Surrogate-model predictions

When Ir(001) on a rock salt-type NaCl(110) substrate is calculated with ML-predicted r²SCAN+rVV10 (remark: this method failed a lab check: a work of adhesion's change between two substrates), the W_sep is 0.81 J/m².
When the P-3m1 Ni2In3(10-10)/Pnma Cr3C(001) interface is calculated with ML-predicted r²SCAN+rVV10, the W_sep is 3.82 J/m².
We ran ML-predicted r²SCAN+rVV10 on the P6_3/mmc Tl(10-11)/P4_12_12 TeO2(101) interface (remark: this method failed a lab check: work of separation) and found that its W_sep is 0.59 J/m².
We ran ML-predicted r²SCAN+rVV10 on Fm-3m Ac(100) on P-3m1 CaMg2Bi2(0001) (remark: this method failed a lab check: work of separation) and found that its W_sep is 1.28 J/m².
We ran ML-predicted r²SCAN+rVV10 on F-43m HfPdSn(100) on P4/nmm BaHCl(001) and found that its W_sep is 0.97 J/m².
We ran ML-predicted r²SCAN+rVV10 on P6/mmm HfB2(11-20) on P-3m1 SrMg2As2(10-11) (remark: this method failed a lab check: work of separation) and found that its W_sep is 1.51 J/m².
We ran ML-predicted r²SCAN+rVV10 on the Pm-3n V3Si(100)/Fm-3m Li2S(111) interface (remark: this method failed a lab check: work of separation) and found that its W_sep is 1.01 J/m².
When the P6_222 CrSi2(10-10)/Pnma SrH2(100) interface is calculated with ML-predicted r²SCAN+rVV10, the W_sep is 1.68 J/m².
When the Cmcm ScSi(010)/Fm-3m ZrO2(111) interface is calculated with ML-predicted r²SCAN+rVV10 (remark: this method failed a lab check: work of separation), the W_sep is 1.16 J/m².
We ran ML-predicted r²SCAN+rVV10 on P21/c Pt5Se4(001) on R3m Ga3PO7(11-20) (remark: this method failed a lab check: work of separation) and found that its W_sep is 0.97 J/m².
We ran ML-predicted r²SCAN+rVV10 on P-6m2 WN(0001) on P-6m2 WC(11-20) and found that its W_sep is 6.86 J/m².
We ran ML-predicted r²SCAN+rVV10 on Fd-3m LaRh2(111) on P63/mmc Be(0001) and found that its W_sep is 2.85 J/m².